According to ML-DFT-r2SCAN, Bi3 Li3 O9 Pr2 (P21/c, monoclinic) (remark: 4f levels left out) has an estimated electronic band gap of 2.47 eV.
According to ML-r²SCAN+rVV10 with HSE06 band edges, P63/mmc Re(0001) on Ia-3 Lu2O3(110) (remark: this method failed a lab check) has a Schottky barrier Φn of 1.96 eV.